Learned estimates of DFT results for possibly hypothetical materials (not simulated directly):

## amorphous Zn62Mg28Sn10 oxide
ML-r2SCAN+rVV10 results
remark: a learned potential made the glass
formation energy per atom: -1.92 eV atom⁻¹

## amorphous Ca74Zr21B3Mg2
ML-r2SCAN results
remark: a learned potential made the glass
formation energy per atom: 0.14 eV atom⁻¹

## a-Ge0.6Si0.27Lu0.13O1.935
ML-r2SCAN+rVV10 results
remark: a learned potential made the glass
formation energy per atom: -2.28 eV atom⁻¹

## B11Sb27Zn62 metallic glass
ML-r2SCAN+rVV10 results
remark: a learned potential made the glass
formation energy per atom: 0.14 eV atom⁻¹

## amorphous Ge25Sb10Se65
ML-r2SCAN+rVV10 results
remark: a learned potential made the glass
formation energy per atom: -0.20 eV atom⁻¹

## amorphous Si40B37La23 oxide
ML-r2SCAN+rVV10 results
remark: a learned potential made the glass
formation energy per atom: -3.03 eV atom⁻¹

## B12W59Zr29 metallic glass
ML-r2SCAN results
remark: a learned potential made the glass
formation energy per atom: 0.19 eV atom⁻¹

## a-As23Ge17Sn5Te55
ML-r2SCAN+rVV10 results
remark: a learned potential made the glass
formation energy per atom: 0.07 eV atom⁻¹

## amorphous Sn38Ga36In26 oxide
ML-r2SCAN+rVV10 results
remark: a learned potential made the glass
formation energy per atom: -1.84 eV atom⁻¹

## a-Ge22Sb12Te66
ML-r2SCAN+rVV10 results
remark: a learned potential made the glass
formation energy per atom: 0.05 eV atom⁻¹

## a-La36Se27Sn25Ti12
ML-r2SCAN+rVV10 results
remark: a learned potential made the glass
formation energy per atom: -1.10 eV atom⁻¹

## amorphous Sn36Ge9Se38Te17
ML-r2SCAN+rVV10 results
remark: a learned potential made the glass
formation energy per atom: -0.21 eV atom⁻¹

## a-As10Mg39Sn9Te42
ML-r2SCAN+rVV10 results
remark: a learned potential made the glass
formation energy per atom: -0.63 eV atom⁻¹

## a-Y0.45Hf0.28Ta0.27O1.91
ML-r2SCAN+rVV10 results
remark: a learned potential made the glass
formation energy per atom: -3.62 eV atom⁻¹

## a-Ge26Sb21Se14Te39
ML-r2SCAN+rVV10 results
remark: a learned potential made the glass
formation energy per atom: 0.00 eV atom⁻¹

## a-Se83Ta17
ML-r2SCAN+rVV10 results
remark: a learned potential made the glass
formation energy per atom: -0.36 eV atom⁻¹

## a-La0.56Si0.31B0.13O1.655
ML-r2SCAN+rVV10 results
remark: a learned potential made the glass
formation energy per atom: -3.44 eV atom⁻¹

## a-Y0.47Hf0.43Mg0.1O1.665
ML-r2SCAN+rVV10 results
remark: a learned potential made the glass
formation energy per atom: -3.73 eV atom⁻¹

## a-Zn0.76Hf0.24O1.24
ML-r2SCAN+rVV10 results
remark: a learned potential made the glass
formation energy per atom: -2.21 eV atom⁻¹

## amorphous Mg27Ta16Te57
ML-r2SCAN+rVV10 results
remark: a learned potential made the glass
formation energy per atom: -0.50 eV atom⁻¹

## Co19W81 metallic glass (density 2.488 g/cm³)
ML-r2SCAN+rVV10 results
remark: a learned potential made the glass
formation energy per atom: 0.53 eV atom⁻¹

## a-Hf0.37La0.25Zr0.25Sc0.13O1.81
ML-r2SCAN+rVV10 results
remark: a learned potential made the glass
formation energy per atom: -3.76 eV atom⁻¹

## a-C0.84H0.09Si0.07 (density 2.624 g/cm³)
ML-r2SCAN+rVV10 results
remark: a learned potential made the glass
formation energy per atom: 0.53 eV atom⁻¹

## a-B56Co12N19W13
ML-r2SCAN results
remark: a learned potential made the glass
formation energy per atom: -0.17 eV atom⁻¹

## amorphous Co78Ta18Zr4 oxide
ML-r2SCAN+rVV10 results
remark: a learned potential made the glass
formation energy per atom: -2.11 eV atom⁻¹

## B17Fe69Zr14 metallic glass
ML-r2SCAN results
remark: a learned potential made the glass
formation energy per atom: -0.01 eV atom⁻¹

## a-Hf0.46Ta0.24Al0.21Zr0.09O2.015
ML-r2SCAN+rVV10 results
remark: a learned potential made the glass
formation energy per atom: -3.44 eV atom⁻¹

## a-Si0.61B0.2Zr0.19O1.9
ML-r2SCAN+rVV10 results
remark: a learned potential made the glass
formation energy per atom: -3.00 eV atom⁻¹

## a-H4N15O13Si68 (density 2.507 g/cm³)
ML-r2SCAN+rVV10 results
remark: a learned potential made the glass
formation energy per atom: -0.58 eV atom⁻¹

## a-Al0.52Li0.25Ti0.23O1.365
ML-r2SCAN+rVV10 results
remark: a learned potential made the glass
formation energy per atom: -3.11 eV atom⁻¹

## amorphous Si68Sc32 oxide
ML-r2SCAN+rVV10 results
remark: a learned potential made the glass
formation energy per atom: -3.19 eV atom⁻¹

## amorphous In88Ge7Fe5 oxide
ML-r2SCAN+rVV10 results
remark: a learned potential made the glass
formation energy per atom: -1.80 eV atom⁻¹